formula & space group & case & theory & remark & result \\
\hline
ErSb contact to Si(001), with segregated As & - & - & ML-r²SCAN with HSE06 band edges & this method failed a lab check; 4f levels left out & Schottky barrier height for electrons 0.26 eV \\
AlCuNi & P4mm & - & ML-r2SCAN meta-GGA & - & bulk modulus B 167 GPa \\
Fe3Si & P63/mmc & neutral Si vacancy defect, silicon chemical potential at its upper limit & ML-r2SCAN meta-GGA & - & formation enthalpy 2.41 eV \\
β-AlGaO3/β-AlGa0.75In0.25O3 heterostructure grown on β-Al0.75In0.5Ga0.75O3(010) & - & - & an ML model of a dielectric-dependent hybrid+SOC & this method failed a lab check & band offset VBM(β-AlGaO3) − VBM(β-AlIn0.25Ga0.75O3) 0.10 eV \\
TlC3H2Se & P-1 & - & ML-r2SCAN meta-GGA & without LO-TO splitting & highest optical phonon frequency at Γ 2989 cm^-1 \\
NiSb(10-11) contact on ZnAl2O4(110) & - & - & ML-r²SCAN+rVV10 with HSE06 band edges & this method failed a lab check & Schottky barrier height for electrons 2.59 eV \\
Mg3RhPt2 & P4/mmm & - & ML-r2SCAN meta-GGA & - & ΔEf -0.83 eV per atom \\
Y2Rh3Ni & R-3m & - & ML-r2SCAN meta-GGA & - & bulk modulus B 156 GPa \\
MgSO4 & Pnma & Fe incorporated on the Mg sublattice & ML-r²SCAN with HSE06 band edges & further charges may be stable & (0/1-) level relative to the valence band maximum 6.25 eV \\
Ba8RbCs7P8 & Pbam & - & ML-r²SCAN+rVV10, quasi-harmonic to first order & - & αV/3 at 300 K (r2SCAN) 20.7 ppm/K \\
AgCsO4(010) surface & P212121 & from the bulk band edges & ML-r²SCAN+rVV10 & - & E_vac − E_VBM 5.53 eV \\
BiPd8Sc2 & C2/m & - & ML-r2SCAN meta-GGA & - & ħω_p 3.48 eV \\
C4H5BaN3B6 & P21/c & - & ML-r²SCAN+rVV10 & - & hole effective mass mp* 2.66 m_e \\
Hf6TiN4(0001) surface & R-3m & - & ML-DFT (PBEsol) & - & surface energy σ 2.33 J/m2 \\
YNaSe2 & R-3m & - & ML-r²SCAN, averaged at 300 K, over all directions & - & average hole effective mass 0.81 m_e \\
NbSmBa2O6(111) surface & C2/m & from the bulk band edges & ML-HSE06 hybrid DFT & 4f levels left out & E_vac − E_VBM 6.53 eV \\